At the ML-r²SCAN level, WAu5Mg (P4/mmm) shows a 700–1350 nm absorption cross section per volume of a sphere in water in the small-particle limit of 3.58 μm²/μm³. According to ML-r²SCAN+U, RuNiBa2O6 (P-3m1) has a 700–1350 nm absorption cross section per volume of a sphere in water in the small-particle limit of 2.26 μm²/μm³. According to ML-r²SCAN, Sn4CuRh3Nd2 (P-4m2) has a 700–1350 nm absorption cross section per volume of a sphere in water in the small-particle limit of 7.22 μm²/μm³. According to ML-r²SCAN, Li3CoPt4 (Im-3m) has a 700–1350 nm absorption cross section per volume of a sphere in water in the small-particle limit of 3.44 μm²/μm³. According to ML-r²SCAN, Co2Au2SrBa (P-3m1) has a 700–1350 nm absorption cross section per volume of a sphere in water in the small-particle limit of 5.61 μm²/μm³. At the ML-r²SCAN level, Zn7Rh12Sc2 (P-3) shows a 700–1350 nm absorption cross section per volume of a sphere in water in the small-particle limit of 3.96 μm²/μm³. According to ML-r²SCAN, Cu3Zn14Al4La (P2/m) has a 700–1350 nm absorption cross section per volume of a sphere in water in the small-particle limit of 2.40 μm²/μm³. At the ML-r²SCAN level, ScFe (P4/mmm) shows a 700–1350 nm absorption cross section per volume of a sphere in water in the small-particle limit of 7.24 μm²/μm³.